Task: estimate the ML-r²SCAN shifted to the HSE06 gap + spin-orbit coupling result for BiSBr (Pnma, #62).
Answer: refractive index along the c axis at 589 nm 3.4